Estimates for ideal, clean interfaces

Formula, Functional, Remark, Work of separation [J/m²]
monoclinic Pd7Se2(001) on top of tetragonal molybdenum dioxide (001), ML-r²SCAN+rVV10, -, 1.53
cubic platinum(110) on top of tetragonal calcium tungstate (001), ML-r²SCAN+rVV10, this method failed a lab check: work of separation, 0.98
cubic Co2MnSi(211) on top of orthorhombic BaPd(111), ML-r²SCAN+rVV10, -, 2.32
Pm-3m HoTl(100) on P4/nmm ZrSiS(001), ML-r²SCAN+rVV10, -, 1.89
hexagonal hafnium(0001) on top of tetragonal Ir3Si(110), ML-r²SCAN+rVV10, -, 6.66
cubic LaCd(100) on top of hexagonal SrPd5(0001), ML-r²SCAN+rVV10, -, 3.97
hexagonal scandium monotelluride (10-10) on top of tetragonal Nb4N5(100), ML-r²SCAN+rVV10, -, 1.25
Ca-terminated calcium titanate (010) (orthorhombic perovskite structure) with a rhenium(0001) overlayer, ML-r²SCAN+rVV10, this method failed a lab check: a work of adhesion's change between two substrates, 1.19
P63/mcm Sc5Si3(10-10) on P213 PtAl(110), ML-r²SCAN+rVV10, -, 3.25
cubic zirconium nitride (100) on top of cubic magnesium ditelluride (100), ML-r²SCAN+rVV10, this method failed a lab check: work of separation, 0.93
orthorhombic zinc silicon nitride (010) on top of orthorhombic cesium peroxide (011), ML-r²SCAN+rVV10, -, 0.48
sodium fluoride (110) (rock salt structure) with a titanium(0001) overlayer, ML-r²SCAN+rVV10, this method failed a lab check: a work of adhesion's change between two substrates, 1.41
Pnma Ni2Ge(100) on Pm-3m YMg(110), ML-r²SCAN+rVV10, -, 2.95
I4/m Ti4O5(100) on Fm-3m NbC(100), ML-r²SCAN+rVV10, -, 1.96
orthorhombic FeAl6(001) on top of hexagonal YGa2(0001), ML-r²SCAN+rVV10, -, 2.53
orthorhombic germanium selenide (001) on top of cubic ScPdSb(110), ML-r²SCAN+rVV10, -, 1.17
magnesium oxide (110) (rock salt structure) with a zinc(0001) overlayer, ML-r²SCAN+rVV10, this method failed a lab check: a work of adhesion's change between two substrates, 1.47
Cmcm FeAl6(100) on F-43m GaN(110), ML-r²SCAN+rVV10, this method failed a lab check: work of separation, 2.26
hexagonal Nb3S4(11-20) on top of orthorhombic scandium monogermanide (001), ML-r²SCAN+rVV10, -, 0.92
cubic nickel(100) on top of triclinic HZO(001) [baddeleyite (001)], ML-r²SCAN+rVV10, this method failed a lab check: work of separation, 1.89
hexagonal tantalum disilicide (0001) on top of cubic zinc selenide (111)A, ML-r²SCAN+rVV10, this method failed a lab check: work of separation, 1.18
cubic Nb3Au(100) on top of trigonal silver subfluoride (10-10), ML-r²SCAN+rVV10, -, 3.17
trigonal Ti3O(10-11) on top of cubic HfW2(110), ML-r²SCAN+rVV10, -, 4.87
monoclinic SrBiO3(011) on top of cubic rubidium hexachlorotellurate (111), ML-r²SCAN+rVV10, -, 0.38
hexagonal LiPd(10-10) on top of cubic Sr3SnO(100), ML-r²SCAN+rVV10, -, 2.07
monoclinic Pt3Si(11-1) on top of hexagonal Nb4AlC3(0001), ML-r²SCAN+rVV10, -, 5.11
orthorhombic lanthanum chromite (001) on top of orthorhombic lanthanum rhodate (001), ML-r²SCAN+rVV10, -, 3.24
tantalum(V) nitride (011) (pseudobrookite structure) with an AgMg(110) overlayer, ML-r²SCAN+rVV10, this method failed its lab check, 1.13
orthorhombic Ag3Sn(001) on top of hexagonal ruthenium(10-11), ML-r²SCAN+rVV10, -, 3.3
cubic aluminum(111) on top of cubic rubidium telluride (111), ML-r²SCAN+rVV10, this method failed a lab check: work of separation, 0.27
hexagonal trititanium aluminide (10-10) on top of rhombohedral Bi2GeTe4(0001), ML-r²SCAN+rVV10, this method failed a lab check: work of separation, 2.17
rhombohedral LaCuO2(01-12) on top of orthorhombic magnesium tetraboride (101), ML-r²SCAN+rVV10, -, 1.61